Estimated by a model fitted to DFT

Q: What does ML-predicted HSE06 give for N_O-Ga_Ti in rutile TiO2?
A: The binding energy (positive if they attract) (Ga_Ti(-1) + N_O(+4) → Ga_Ti–N_O(+3)) is 0.7 eV.

Task: estimate the ML-predicted r2SCAN result for F diffusing interstitially in fcc Ag (Fm-3m, #225).
Answer: migration barrier 0.32 eV

Q: What does surrogate HSE06 give for W_Hf-Ca_Zr in ordered Hf0.5Zr0.5O2 (Pc, #7) (an ordered alloy)?
A: The binding energy (positive if they attract) (Ca_Zr(-2) + W_Hf(+2) → Ca_Zr–W_Hf(0)) is 0.93 eV.

Task: estimate the ML-HSE06 result for Nb_Ga-Mg_Ga in β-Ga2O3 (C2/m, #12) (remark: shallow levels aren't counted).
Answer: transition level above valence band (0/-1) 4.05 eV

Task: estimate the surrogate HSE06 result for Cl_i-C_i in 4H-SiC.
Answer: binding energy (positive if they attract) (between neutral defects) 3.08 eV

Q: What does ML-HSE06 give for Ta diffusing interstitially in orthorhombic YF3 (Pnma, #62) (q=+2)?
A: The migration barrier is 1.97 eV.

Q: What does surrogate HSE06 give for Ba_Si-Al_Si in zircon-type HfSiO4 (remark: shallow levels aren't counted)?
A: The transition level above valence band (-2/-3) is 3.16 eV.

Q: What does ML-HSE06 give for Na_Hf-Lu_Hf in polar orthorhombic HfO2 (Pca21, #29) (remark: shallow levels aren't counted)?
A: The transition level above valence band (0/-1) is 0.97 eV.

Q: What does surrogate HSE06 give for K_i-F_i in alpha-quartz SiO2?
A: The binding energy (positive if they attract) (F_i(-1) + K_i(+1) → F_i–K_i(0)) is 1.52 eV.

Task: estimate the ML-HSE06 result for Ba on Zr's site next to Sr on Zr's site in monoclinic ZrO2 (P21/c).
Answer: binding energy (positive if they attract) (Ba_Zr(-2) + Sr_Zr(-2) → Ba_Zr–Sr_Zr(-4)) -0.33 eV

Q: What does ML-estimated HSE06 give for Y on Sc's site next to interstitial Co in cubic Sc2O3 (Ia-3)?
A: The binding energy (positive if they attract) (Y_Sc(0) + Co_i(0) → Y_Sc–Co_i(0)) is 0.24 eV.

Task: estimate the surrogate HSE06 result for Ca_Zn-Al_Zn in zincblende ZnSe (F-43m, #216).
Answer: binding energy (positive if they attract) (between neutral defects) 0.09 eV

Q: What does ML-HSE06 give for La on Sr's site next to interstitial Cu in tetragonal SrTiO3 (I4/mcm) (remark: shallow levels aren't counted)?
A: The transition level above valence band (+3/+2) is 1.55 eV.

Q: What does ML-estimated HSE06 give for Mg on Ga's site next to Nb on Ga's site in wurtzite GaN (P63mc)?
A: The binding energy (positive if they attract) (Fermi level at the valence band's top) is 0.93 eV.

Q: What does surrogate HSE06 give for Ta on Zn's site next to interstitial K in zinc-blende ZnS (F-43m) (remark: shallow levels aren't counted)?
A: The transition level above valence band (+2/+1) is 2.36 eV.

Task: estimate the ML-predicted HSE06 result for Va_W-Sc_W in 2H-WSe2 (P63/mmc, #194).
Answer: binding energy (positive if they attract) (between neutral defects) 1.62 eV

Task: estimate the surrogate HSE06 result for Cu_i-La_Al in corundum (Al2O3).
Answer: binding energy (positive if they attract) (Fermi level at mid-gap) 0.31 eV

Q: What does estimated HSE06 give for H_i-In_Si in β-Si3N4 (remark: shallow levels aren't counted)?
A: The transition level above valence band (0/-2) is 4 eV.

Task: estimate the surrogate r2SCAN result for Si migration by the interstitial mechanism in CdTe (F-43m) (zinc-blende, charge +2).
Answer: migration barrier 0.81 eV

Task: estimate the ML-HSE06 result for Mg_W-As_S in 2H-WS2 (remark: shallow levels aren't counted).
Answer: transition level above valence band (-1/-2) 1.03 eV

Task: estimate the ML-r2SCAN result for Ta diffusing interstitially in zincblende GaAs (F-43m, #216) (q=+4).
Answer: migration barrier 2.08 eV

Q: What does estimated HSE06 give for W_Y-Ca_Y in bixbyite Y2O3?
A: The binding energy (positive if they attract) (Ca_Y(-1) + W_Y(+2) → Ca_Y–W_Y(+1)) is 0.71 eV.

Task: estimate the ML-predicted HSE06 result for Te on As's site next to interstitial O in CuAu-I ordered InGaAs2 (P-4m2) (an ordered alloy).
Answer: binding energy (positive if they attract) (Te_As(+1) + O_i(0) → Te_As–O_i(+1)) 0.05 eV

Q: What does ML-estimated HSE06 give for Va_As-Re_Al in zincblende AlAs (F-43m, #216)?
A: The binding energy (positive if they attract) (Re_Al(0) + v_As(-1) → Re_Al–v_As(-1)) is 1.27 eV.

Q: What does ML-estimated HSE06 give for Nb_Zn-Hf_Zn in ZnGaInO4 (P2/m, #10) (an ordered alloy)?
A: The binding energy (positive if they attract) (Hf_Zn(+2) + Nb_Zn(+2) → Hf_Zn–Nb_Zn(+4)) is -0.98 eV.

Task: estimate the ML-predicted HSE06 result for C on Al's site next to interstitial H in rhombohedral LaAlO3 (R-3c) (remark: shallow levels aren't counted).
Answer: transition level below conduction band (+3/+2) 5.22 eV

Q: What does ML-estimated HSE06 give for Ni_i-Ca_In in c-In2O3?
A: The binding energy (positive if they attract) (Fermi level at mid-gap) is 1.25 eV.

Q: What does estimated HSE06 give for Ga_Mg-Be_Mg in MgO (Fm-3m, #225)?
A: The binding energy (positive if they attract) (between neutral defects) is 0.48 eV.

Task: estimate the ML-predicted HSE06 result for Ta_Ge-Si_Ge in quartz-type GeO2 (remark: shallow levels aren't counted).
Answer: transition level above valence band (+1/0) 5.06 eV

Task: estimate the ML-estimated r2SCAN result for Be diffusing interstitially in rhombohedral TaLiO3 (R3c, #161) (q=+2).
Answer: migration barrier 1.05 eV

Q: What does surrogate HSE06 give for Mg on Mo's site next to interstitial H in 2H-MoS2 (P63/mmc) (remark: shallow levels aren't counted)?
A: The transition level above valence band (0/-1) is 0.16 eV.

Q: What does ML-predicted HSE06 give for Cr diffusing interstitially in rhombohedral YOF (R-3m, #166) (q=+2)?
A: The migration barrier is 2.02 eV.